Q: What does ML-r2SCAN with hybrid band edges give for amorphous La₀.₆Si₀.₄O₁.₇ deposited on InP (remark: a learned potential made the glass; this method failed a lab check)?
A: The electron injection barrier is 3.17 eV.

Q: What does ML-r2SCAN give for the (10-14) surface of BaNiSn6 in R-3m?
A: The surface energy γ is 0.48 J/m².